Properties predicted by machine learning for known or invented materials:

formula; space group; case; functional; remark; result
trigonal Cl1 Ga1 Se2 Te1 Ti1; P-3m1, trigonal; (0001) surface plane; ML-r2SCAN+D4; -; work function 6.16 eV
a-Sc18.6Si18.6O58.4N4.4; -; -; ML-r2SCAN; a learned potential made the glass; estimated gap with tail states 3.70 eV
indium arsenide–In0.1875Al0.75Ga0.0625As0.25Sb0.75 heterointerface on GaSb(001); -; -; ML-HSE06 + SOC; this method failed a lab check; electron barrier from the first layer into the second 1.35 eV
a-S-Si-Ga (27 at.% Si and 7 at.% Ga, balance S); -; -; ML-HSE06; a learned potential made the glass; estimated gap without tail states 3.47 eV
monoclinic C2 I1 La1 O6; C2/c, monoclinic; (1 1 0) surface plane; ML-r2SCAN; -; ionization potential 6.89 eV
orthorhombic Cs1 Hf1 O3 Rb1; Pnma, orthorhombic; -; ML-r2SCAN+rVV10; -; electron effective mass 0.50 m_e
KBa4Sr3Sn3Te3; R3; neutral Te vacancy, Te-rich; ML-r2SCAN+rVV10; -; formation energy 4.50 eV
tetragonal N5 Pr4 U1; I4/m, tetragonal; (1 1 0) surface plane; ML-r2SCAN+rVV10; -; surface energy 1.42 J/m2
P31c Si3N4(10-10) on Fd-3m MgSc2S4(110), fit 2; -; -; ML-r2SCAN+rVV10 with HSE06 band edges; -; valence offset (film less substrate) -0.33 eV
Ba3Na2CaTb6O14; Cm; Tb and Ba on each other's sites, charge: 0; ML-r2SCAN; -; energy to exchange two nearby atoms 1.32 eV
tetragonal Ba1 N1 Ti2 Zn1; P4/mmm, tetragonal; -; ML-r2SCAN+rVV10; -; plasma frequency 2.48 eV
trigonal F6 Pd1 Sr1 Zn1; P312, trigonal; -; ML-r2SCAN+U and HSE06; -; electronic permittivity 2.28
a-Te-Se-As (41 at.% Se and 12 at.% As, balance Te); -; -; ML-r2SCAN; a learned potential made the glass; static dielectric constant 23.6
amorphous aluminum magnesium zirconium oxide (Al0.69Mg0.22Zr0.09O1.435); -; -; ML-r2SCAN+rVV10; a learned potential made the glass; Young's modulus 143 GPa
hexagonal Ti; P6_3/mmc, hexagonal; Ca at infinite dilution; ML-r2SCAN; -; heat of solution from its element 2.17 eV
orthorhombic B5 Cu1 Gd1 O10; Ibam, orthorhombic; -; ML-r2SCAN; -; hole mass 9.6 m_e
orthorhombic Ir1 S1 Sn1; Pnma, orthorhombic; -; ML-HSE06; -; electronic permittivity 15.7
a-Si36.9Al5.5O8.6N49; -; -; ML-r2SCAN; a learned potential made the glass; static dielectric constant 8.3
Bi2MgNiO6; P21/c; neutral Mg vacancy, Mg-rich; ML-r2SCAN+U; -; formation energy 7.26 eV
tetragonal Ag1 Ba5 In2; I4/mcm, tetragonal; -; ML-r2SCAN; -; formation energy -0.33 eV/atom
RhSF; P3m1; -; ML-r2SCAN; -; electronic permittivity 8.7
amorphous aluminum tantalum zirconium silicon oxide (Al0.49Ta0.31Zr0.13Si0.07O1.91); -; -; ML-r2SCAN+rVV10; a learned potential made the glass; Young's modulus 119 GPa
tetragonal S4 Si1 Zn2; I-42m, tetragonal; -; ML-r2SCAN; -; estimated band gap 3.45 eV
a-(Si0.63Hf0.33Ti0.04)O2; -; -; ML-r2SCAN+rVV10; a learned potential made the glass; density 4.33 g/cm³